Machine-learning estimates, not calculations

We ran surrogate r2SCAN+rVV10 on P4/nmm HfSiS(001) on P41212 SiO2(001) (remark: this method failed a lab check: work of separation) and found that its work of separation W_sep is 1.51 J/m^2.

We ran surrogate r2SCAN+rVV10 on the orthorhombic LaRh(010)/orthorhombic diniobium carbide (011) interface and found that its work of separation W_sep is 2.33 J/m^2.

We ran surrogate r2SCAN+rVV10 on the face-centered cubic gold(111)/orthorhombic strontium carbonate (001) interface (remark: this method failed a lab check: work of separation) and found that its work of separation W_sep is 0.49 J/m^2.

We ran surrogate r2SCAN+rVV10 on the cubic SrTl(111)/face-centered cubic silver(110) interface and found that its work of separation W_sep is 1.64 J/m^2.

We ran surrogate r2SCAN+rVV10 on Fm-3m Ag(100) on Fm-3m NdTe(100) and found that its work of separation W_sep is 1.19 J/m^2.

When the foordite tin niobate (100)/orthorhombic lead bromide (001) interface is calculated with surrogate r2SCAN+rVV10, the work of separation W_sep is 0.23 J/m^2.

When the hexagonal Hf₅Si₃(101̄0)/orthorhombic HfGeTe₄(010) interface is calculated with surrogate r2SCAN+rVV10 (remark: this method failed a lab check: work of separation), the work of separation W_sep is 1.71 J/m^2.

We ran surrogate r2SCAN+rVV10 on the trigonal discandium carbide (0001)/cubic V₃Ge(111) interface and found that its work of separation W_sep is 3.01 J/m^2.

We ran surrogate r2SCAN+rVV10 on the hexagonal close-packed osmium(0001)/cubic barium magnesium tungstate (111) interface (remark: this method failed a lab check: work of separation) and found that its work of separation W_sep is 1.47 J/m^2.

When the face-centered cubic silver(110)/orthorhombic SrSi₆N₈(010) interface is calculated with surrogate r2SCAN+rVV10 (remark: this method failed a lab check: work of separation), the work of separation W_sep is 1.22 J/m^2.

We ran surrogate r2SCAN+rVV10 on the orthorhombic cobalt digermanide (201)/hexagonal vanadium diboride (101̄1) interface and found that its work of separation W_sep is 2.8 J/m^2.

We ran surrogate r2SCAN+rVV10 on the cubic potassium hexachloroplatinate (100)/cubic aluminum arsenide (110) interface and found that its work of separation W_sep is 0.29 J/m^2.